According to ML-r²SCAN, amorphous Si75Mg19Ta6 oxide (remark: a learned potential made the glass) has a predicted energy gap including band tails of 4.15 eV.
At the ML-r²SCAN level, Ba2Mg6Ge3 [P-62m] shows a predicted band gap E_g of 0.00 eV.